Estimates for ideal, clean interfaces

crystal, theory, remark, interfacial work of separation [J/m²]
Cu₂GeSe₃ (010) with a NiSb (0001) overlayer, ML-predicted r2SCAN+rVV10, this method failed a lab check: work of separation, 2.08
Rh₂O₃ (001) with a Zn₂V₂O₇ (110) overlayer, ML-predicted r2SCAN+rVV10, -, 1.32
CsH (100) with a V₂B₃ (010) overlayer, ML-predicted r2SCAN+rVV10, this method failed a lab check: work of separation, 0.84
CdO (100) with a TmIn₃ (110) overlayer, ML-predicted r2SCAN+rVV10, this method failed a lab check: work of separation, 1.74
I4/mcm Ni2B(101) on P-3m1 NiTe2(0001), ML-predicted r2SCAN+rVV10, -, 1.97
Dy (10-10) with a Ta₂B (101) overlayer, ML-predicted r2SCAN+rVV10, -, 3.4
C2/c Cu6Sn5(001) on Fd-3m HfW2(110), ML-predicted r2SCAN+rVV10, -, 3.89
Pm-3m NdHg(110) on P63mc AlN(11-20), ML-predicted r2SCAN+rVV10, this method failed a lab check: work of separation, 1.59
P4/nmm ZrSiSe(001) on P-6m2 TaN(10-10), ML-predicted r2SCAN+rVV10, -, 0.41
PdS₂ (001) with a ZrS (001) overlayer, ML-predicted r2SCAN+rVV10, this method failed a lab check: work of separation, 0.52
Zn₃Mo₂O₉ (001) with a LuNbO₄ (010) overlayer, ML-predicted r2SCAN+rVV10, -, 1.28
Mg₂GeO₄ (111) with a LaInO₃ (110) overlayer, ML-predicted r2SCAN+rVV10, -, 2.8